Estimates from a network trained on simulations for materials that may not exist (not simulated directly)

Task: estimate the ML-r2SCAN result for Ba4HfO6 in R-3c.
Answer: estimated E_g 3.66 eV

Task: estimate the ML-r²SCAN+rVV10 result for triclinic Cs6VBi2Te11S3 in P-1, #2.
Answer: bulk modulus B_0 14.1 GPa

Task: estimate the ML model of the study of adsorption in HSE06 (starting from r²SCAN's structures) result for the (101) surface of PrTiN2 in Pmmn.
Answer: HSE06-calculated hydrogen adsorption energy ΔE_H -1.00 eV

Q: What does ML-r²SCAN+rVV10 give for the tetragonal Zr2Si (101)/trigonal SrSb2O6 (10-12) interface (remark: this method failed a lab check)?
A: The work of separation is 3.66 J m⁻².